README: all listed values are machine-learned estimates of what the stated method would give and should not be cited as calculations or measurements. Some random noise has been added.

The ML-predicted r2SCAN functional places the impurity-modified work of separation for the Al(001)/rutile-type TiO2(110) interface after the addition of C impurities at 1.3e15 cm⁻² (remark: not checked against measurements) at 1.1 J/m2.
If you need the work of separation (relaxed, with the impurity staying on whichever surface gives the lower energy) for the Ni(001)/YF3(111) (β-YF3 structure) boundary decorated with P impurities at 5.0e14 cm⁻² (remark: this method failed a lab check: a work of adhesion's change between two substrates), ML-predicted r2SCAN+rVV10 gives about 0.3 J/m².
Estimated interfacial work of separation for W(110) on N-ended tungsten carbide-type TaN(10-12) with 1.2e15 atoms/cm² of Zr where the two meet (remark: this method has passed no lab check, and failed one on pairs that react) (ML-predicted r2SCAN+rVV10): 4.5 J/m².
Our ML-predicted r2SCAN estimate of the interfacial segregation energy (energy at the preferred interface site, taking the semiconductor interior as zero) for interstitial Cr at the buried interface of Mg2La-covered Si(111) (remark: an idealized interface) is about -2.07 eV.
What does ML-predicted r2SCAN give for the energy of segregation (dopant at the optimal interface site minus dopant in the semiconductor) of an extra F atom between lattice sites where HfGe (FeB type) meets Ge(110) (remark: an idealized interface)? about -1.56 eV.
If you need the relaxed work of separation (cost per unit area of detaching the film, with the impurity on the more favourable face) for an interface holding S at a dose of 1.4e15 cm^-2 between CuAu(101) and rhombohedral oxyfluoride-type YOF(0001) (remark: not checked against measurements), ML-predicted r2SCAN gives 0.10 J/m².
When the interface between Pb(001) and Ta-ended TaB2(0001) (aluminium diboride structure) containing S at a dose of 4.0e14 cm^-2 (remark: this method has passed no lab check, and failed one on pairs that react) is treated with ML-predicted r2SCAN+rVV10, the film-substrate work of separation (including relaxation, with the impurity remaining on the surface where it is more stable) is 1.4 J/m².
When a vacancy with three As and one Be on neighbouring lattice sites in Ge (Fd-3m) (remark: all defects neutral) is treated with ML-predicted HSE06, the total cluster binding energy is 5.45 eV.
For substitutional Zn in the interfacial region of Pt2Ge (Fe2P type)/Si(111) (remark: an idealized interface), ML-predicted r2SCAN gives the segregation energy (dopant energy at the best interface site minus that inside the semiconductor) as -1.9 eV.
